Neural-network predictions (not simulated directly)

With ML-r2SCAN+rVV10 shifted to the HSE06 gap, we obtain for BiYCs2S4 [P2/m, monoclinic] an energy at which direct absorption first reaches 10 per micrometre of 3.41 eV.
Calculations on PaSr2Rb3O6 [C2/m, monoclinic] with ML-r2SCAN+rVV10 shifted to the HSE06 gap yield an energy at which direct absorption first reaches 10 per micrometre of 5.73 eV.
Calculations on VRhCa2O6 [P2_1/c, monoclinic] with ML-r2SCAN+U shifted to the HSE06 gap yield an energy at which direct absorption first reaches 10 per micrometre of 1.99 eV.
Calculations on MgCuTl2Cl6 [I4/m, tetragonal] with ML-r2SCAN+rVV10 shifted to the HSE06 gap yield an energy at which direct absorption first reaches 10 per micrometre of 2.51 eV.
Calculations on CSnO4 [I-4m2, tetragonal] with ML-r2SCAN shifted to the HSE06 gap yield an energy at which direct absorption first reaches 10 per micrometre of 5.89 eV.
Calculations on TiPb2CsCl8 [P-1, triclinic] with ML-r2SCAN+U+rVV10 shifted to the HSE06 gap yield an energy at which direct absorption first reaches 10 per micrometre of 4.83 eV.
With ML-r2SCAN shifted to the HSE06 gap, we obtain for VON [I4_1md, tetragonal] an energy at which direct absorption first reaches 10 per micrometre of 2.03 eV.
Calculations on PtRaTeO6 [P312, trigonal] with ML-r2SCAN shifted to the HSE06 gap yield an energy at which direct absorption first reaches 10 per micrometre of 4.42 eV.
With ML-r2SCAN+rVV10 shifted to the HSE06 gap, we obtain for NdCs3P2O8 [R-3, rhombohedral] an energy at which direct absorption first reaches 10 per micrometre of 7.18 eV.
With ML-r2SCAN+U shifted to the HSE06 gap, we obtain for Sr2HfVO6 [I4/mmm] an energy at which direct absorption first reaches 10 per micrometre of 4.12 eV.
Calculations on Ba4H4PtI2Cl6 [Pnma] with ML-r2SCAN shifted to the HSE06 gap+SOC yield an energy at which direct absorption first reaches 10 per micrometre of 3.84 eV.
Calculations on Rb5HCl4 [I4/mmm] with ML-r2SCAN+rVV10 shifted to the HSE06 gap yield an energy at which direct absorption first reaches 10 per micrometre of 5.33 eV.
Calculations on TaNbS2O9 [P-6c2] with ML-r2SCAN shifted to the HSE06 gap yield an energy at which direct absorption first reaches 10 per micrometre of 3.22 eV.
Calculations on KGeRhCl6 [P312, trigonal] with ML-r2SCAN+rVV10 shifted to the HSE06 gap yield an energy at which direct absorption first reaches 10 per micrometre of 3.52 eV.
With ML-r2SCAN shifted to the HSE06 gap, we obtain for NpNaN2 [C2/m, monoclinic] an energy at which direct absorption first reaches 10 per micrometre of 2.82 eV.
Calculations on VMnZr2Mg4O12 [P1, triclinic] with ML-r2SCAN+U shifted to the HSE06 gap yield an energy at which direct absorption first reaches 10 per micrometre of 3.21 eV.